Predictions of a model fitted to DFT for real and hypothetical materials (not simulated directly)

With ML-DFT-r2SCAN, we obtain for Ba$_2$Li$_2$NbReO$_9$ in Pca2$_1$, #29 (remark: without LO-TO splitting) a highest optical phonon frequency at Γ of 901 cm-1.
With ML-DFT-r2SCAN, we obtain for the (10-11) surface of PtZr4Al in P63mc a surface energy per unit area of 1.85 J m-2.